All values below are estimates from a machine-learned model of what the named method would give, not calculations or measurements. Some random noise has been added.

We report the estimated HSE06 binding energy for neutral pair from neutral constituents (positive means attraction) for Si on O's site next to interstitial Zr in ceria (CeO2) (Fm-3m) as about 1.1 eV.
In the estimated HSE06 description of the Na_i-Hf_i associate in θ-Al2O3 (C2/m), the binding energy of the complex (> 0 is attractive) for neutral pair from neutral constituents is about 0.2 eV.
With exchange and correlation described by estimated HSE06, the binding energy E_b for neutral pair from neutral constituents (positive = bound) for a palladium–tantalum defect pair (Pd_{i}–Ta_{i}) in Te1 Zn1 is 0.8 eV.
Result for the Re-Ca pair (Re_Cu–Ca_Cu) in cuprous oxide (Pn3̄m), estimated HSE06 level, E_b (energy released on pairing) for neutral defects: 0.7 eV.
Modelling one Ta atom adsorbed on the sheet and the Re_W substitutional defect in adjacent positions in the ML WS₂ lattice (remark: all defects neutral) with estimated HSE06, one finds that the defect-defect binding energy is 1.8 eV.
The entry for Y on Sc's site next to interstitial F in cubic Sc2O3 (Ia-3) records the estimated HSE06 binding energy (neutral pair from neutral constituents, isolated defects minus complex) as 0.9 eV.
Going by estimated HSE06, the pairing energy (positive if bound) for neutral defects for the tungsten-silver pair (W_i–Ag_i) in A-La2O3 should be 0.5 eV.
Based on estimated HSE06, the defect binding energy (pair and separate parts all uncharged, positive means bound) for the 1NN complex of the Si_W substitutional defect with one Ag atom adsorbed on the sheet in ML WSe₂ is estimated at 1.7 eV.
In the estimated HSE06 description of Fe on the Te sublattice directly beside an adsorbed C atom in ML MoTe₂, the neutral-pair binding energy (positive when the pair is more stable than its separate neutral parts) is 2.1 eV.
